According to ML-DFT (r2SCAN), monoclinic Zr3N2 in C2/m has a bulk modulus B_0 of 196 GPa.

At the ML-DFT (r2SCAN) level, monoclinic V2Cd2MgO8 in P2_1/c shows a static dielectric constant κ of 12.5.